Surrogate-model predictions

I4/mcm Zr2Si(101) on Pm-3m MgPd(110); ML-estimated r2SCAN+rVV10; work of separation: 2.6 J m⁻²
film of NiSi2 (111) on ZrSi2 (001); ML-estimated r2SCAN+rVV10; work of separation: 2.2 J m⁻²
film of tetragonal YSi2 (103) on Pm (0001); ML-estimated r2SCAN+rVV10; work of separation: 2.31 J m⁻²
Fm-3m TiC(100) on R-3m AgScO2(01-12); ML-estimated r2SCAN+rVV10 (remark: this method failed a lab check: work of separation); work of separation: 0.85 J m⁻²